Estimates for ideal, clean interfaces

K<sub>2</sub>SnCl<sub>6</sub>(110) covered by Ga<sub>7</sub>Te<sub>10</sub>(01-12) was studied in ML-estimated r2SCAN+rVV10, where its interface separation energy equals 0.31 J/m^2.

Within ML-estimated r2SCAN+rVV10, I4/mmm In(001) on P21/c Ba3P14(010) (remark: this method failed a lab check: work of separation) is found to have an interface separation energy of 0.51 J/m^2.

Be(0001) covered by V(110) was studied in ML-estimated r2SCAN+rVV10, where its interface separation energy equals 4.37 J/m^2.

Within ML-estimated r2SCAN+rVV10, PrMg(110) covered by InTe(111) is found to have an interface separation energy of 1.77 J/m^2.

AlP(110) covered by Bi<sub>3</sub>Se<sub>4</sub>(0001) was studied in ML-estimated r2SCAN+rVV10 (remark: this method failed a lab check: work of separation), where its interface separation energy equals 0.89 J/m^2.

P42/mnm V8N(110) on I4/mmm Gd2BiO2(001) was studied in ML-estimated r2SCAN+rVV10, where its interface separation energy equals 3.18 J/m^2.

Within ML-estimated r2SCAN+rVV10, TiAl<sub>3</sub>(112) covered by TiTc(110) is found to have an interface separation energy of 4.44 J/m^2.

LiZn(110) covered by ErMg(110) was studied in ML-estimated r2SCAN+rVV10, where its interface separation energy equals 1.92 J/m^2.